Q: What does ML-DFT (r2SCAN) give for BiOsSe (P21/c)?
A: The high-frequency dielectric constant is 22.1.

Q: What does ML-DFT (r2SCAN) give for 50Y₂O₃·50Ta₂O₅ glass (remark: a learned potential made the glass)?
A: The estimated bandgap energy with band tails included is 3.93 eV.

Q: What does ML-DFT (r2SCAN) give for CaZrP₂O₈ (P-4)?
A: The electron effective mass m* is 5.5 m_e.

Q: What does ML-r2SCAN with HSE06 band edges give for the H-terminated diamond (111)–AgZn interface (remark: this method failed a lab check)?
A: The electron injection barrier is 4.83 eV.

Q: What does ML-r2SCAN with HSE06 band edges give for the V_{Y} defect in Y₂Si₂O₇ (Fd-3m) (in the growth that favours it most) (remark: further charges may be stable)?
A: The formation energy with the Fermi level at midgap is -0.19 eV.

Q: What does ML-DFT (r2SCAN) give for amorphous SiO2/HfO2 with an oxide layer of 75% Sc and 25% Al (remark: a learned potential made the glass; this method failed a lab check; the HfO2 is largely crystalline)?
A: The threshold voltage shift ΔVth is -0.073 V.

Task: estimate the ML-DFT (r2SCAN) result for Ta₂Si₃Mo₂Ir₆ (R3m).
Answer: formation enthalpy -0.59 eV/atom

Q: What does ML-r2SCAN with HSE06 band edges give for the AlGaN₂ (10-10)–YH₂ interface (remark: this method failed a lab check)?
A: The electron injection barrier is 1.56 eV.